SrSnO3/LaScO3 interface on YInO3(001) / an ML model of a dielectric-dependent hybrid+SOC (remark: this method failed a lab check) / conduction band discontinuity ΔEc (positive if higher in LaScO3) 2.52 eV
Ba0.5Pb0.5Hf0.5Sn0.5O3/Sr0.5Ba0.5GeO3 interface on Ba0.5Pb0.5SnO3(001) / an ML model of a dielectric-dependent hybrid+SOC (remark: this method failed a lab check) / conduction band discontinuity ΔEc (positive if higher in Ba0.5Sr0.5GeO3) -3.05 eV
β-Al0.75In0.5Ga0.75O3/β-AlIn0.25Ga0.75O3 on β-AlIn0.5Ga0.5O3(010) / an ML model of a dielectric-dependent hybrid+SOC (remark: this method failed a lab check) / conduction band discontinuity ΔEc (positive if higher in β-AlIn0.25Ga0.75O3) 0.61 eV
β-Al1.25In0.5Ga0.25O3/β-Ga1.5Al0.5O3 interface on β-Al0.75Ga1.25O3(−201) / an ML model of a dielectric-dependent hybrid+SOC (remark: this method failed a lab check) / conduction band discontinuity ΔEc (positive if higher in β-Al0.5Ga1.5O3) -0.19 eV
PbTiO3/Pb0.5Ca0.5SnO3 interface on La0.5Bi0.5GaO3(001) / an ML model of a dielectric-dependent hybrid+SOC (remark: this method failed a lab check) / conduction band discontinuity ΔEc (positive if higher in Ca0.5Pb0.5SnO3) 0.87 eV
β-Al1.25In0.5Ga0.25O3/β-In0.25Al0.75GaO3 interface on β-In0.25Ga1.75O3(010) / an ML model of a dielectric-dependent hybrid+SOC (remark: this method failed a lab check) / conduction band discontinuity ΔEc (positive if higher in β-Al0.75In0.25GaO3) 0.07 eV
Ag0.5K0.5SbO3/AgTaO3 interface on LaScO3(001) / an ML model of a dielectric-dependent hybrid+SOC (remark: this method failed a lab check) / conduction band discontinuity ΔEc (positive if higher in AgTaO3) 2.16 eV
LaAl0.75Sc0.25O3/SrTi0.25Ge0.75O3 on PbTiO3(001) / an ML model of a dielectric-dependent hybrid+SOC (remark: this method failed a lab check) / conduction band discontinuity ΔEc (positive if higher in SrTi0.25Ge0.75O3) -1.78 eV
β-Al0.5In0.25Ga1.25O3/β-AlGa0.5In0.5O3 interface on β-Al0.5Ga1.5O3(001) / an ML model of a dielectric-dependent hybrid+SOC (remark: this method failed a lab check) / conduction band discontinuity ΔEc (positive if higher in β-AlIn0.5Ga0.5O3) -0.09 eV
SrTi0.5Hf0.5O3/SrTi0.25Sn0.75O3 interface on Ba0.5Pb0.5TiO3(001) / an ML model of a dielectric-dependent hybrid+SOC (remark: this method failed a lab check) / conduction band discontinuity ΔEc (positive if higher in SrSn0.75Ti0.25O3) 0.29 eV
β-Al0.75In0.5Ga0.75O3/β-Al1.5In0.5O3 on β-Al0.25Ga1.75O3(010) / an ML model of a dielectric-dependent hybrid+SOC (remark: this method failed a lab check) / conduction band discontinuity ΔEc (positive if higher in β-Al1.5In0.5O3) 0.90 eV
LaGaO3/SrGeO3 on CaZr0.5Ge0.5O3(001) / an ML model of a dielectric-dependent hybrid+SOC (remark: this method failed a lab check) / conduction band discontinuity ΔEc (positive if higher in SrGeO3) -3.22 eV